According to ML-r2SCAN+rVV10, non-crystalline Nb$_{2}$O$_{5}$–TiO$_{2}$–WO$_{3}$–Ta$_{2}$O$_{5}$ (29.2 mol% Nb$_{2}$O$_{5}$, 31.9 mol% TiO$_{2}$, 29.2 mol% WO$_{3}$, 9.7 mol% Ta$_{2}$O$_{5}$) (remark: a learned potential made the glass) has an E of 64 GPa.